LaZrO3 (lanthanum zirconium oxide) in Pnma | ML-DFT (r2SCAN) | mh* along c 1.9 mₑ
Al2TeO6 in P321 | ML-DFT (r2SCAN) | mh* along c 2.7 mₑ
SnIBr in P3m1 | ML-r²SCAN+rVV10 | mh* along c 1.0 mₑ
Nb2O5 in Cmcm | ML-DFT (r2SCAN) | mh* along c 2.2 mₑ
Cs2In5BBr9 in C2/m | ML-r²SCAN+rVV10 | mh* along c 0.9 mₑ
Mg2VN3 (magnesium vanadium nitride) in Cmc21 | ML-DFT (r2SCAN) | mh* along c 1.5 mₑ
Sr4Mn3O7(AlO3) in Amm2 | ML-r²SCAN+U | mh* along c 2.0 mₑ
Mn2ZrSe4 (manganese zirconium selenide) in P4122 | ML-DFT (r2SCAN) | mh* along c 1.3 mₑ
NbAs3O10 in P-4m2 | ML-r²SCAN+rVV10 | mh* along c 7 mₑ
ZnHfTeO6 in P312 | ML-DFT (r2SCAN) | mh* along c 1.7 mₑ
Ni(NO3)2·2H2O in P21/c | ML-r²SCAN+U | mh* along c 6 mₑ
MnSn2S3 in Pnma | ML-r²SCAN+rVV10 | mh* along c 1.2 mₑ
LiTiOF3 in Pc | ML-DFT (r2SCAN) | mh* along c 3 mₑ
Li2ZnSbH in P21/m | ML-r²SCAN+rVV10 | mh* along c 0.8 mₑ
K2MgNpAlF10 in P-1 | ML-DFT (r2SCAN) | mh* along c 49 mₑ
FrCuH2 in Fddd | ML-DFT (r2SCAN) | mh* along c 2.3 mₑ